Sc2MgFeC (P4/mmm), neutral missing Sc atom (VSc), under scandium-rich conditions by ML-r2SCAN meta-GGA => total magnetic moment change ΔM 0.26 μB
Nb3B3S (Cmcm), neutral missing Nb atom (VNb), under niobium-rich conditions by ML-r2SCAN meta-GGA => total magnetic moment change ΔM 0.00 μB
Nb2Al3SiB (I4/mcm), neutral missing B atom (VB), under boron-rich conditions by ML-r2SCAN meta-GGA => total magnetic moment change ΔM 0.00 μB
Ca4Mg3S10 (P-3m1), neutral missing Mg atom (VMg), under magnesium-rich conditions by ML-r2SCAN+U => total magnetic moment change ΔM 0.01 μB
BaCu2S2 (I41/amd), neutral missing Ba atom (VBa), under barium-rich conditions by ML-r2SCAN+rVV10 => total magnetic moment change ΔM 0.31 μB
Pb6CdTeO10 (C2221), neutral Pb vacancy, Pb-rich by ML-r2SCAN+U => total magnetic moment change ΔM 0.01 μB
As3N5 (C2/c), neutral missing As atom (VAs), under arsenic-rich conditions by ML-r2SCAN meta-GGA => total magnetic moment change ΔM 0.98 μB
P8Se9 (R-3m), neutral missing Se atom (VSe), under selenium-rich conditions by ML-r2SCAN+rVV10 => total magnetic moment change ΔM 0.00 μB